Estimates, from a fitted model

By comparison, the ML-estimated fundamental gap of the lanthanum beryllium sulfide La₂BeS₄ is 2.84 eV.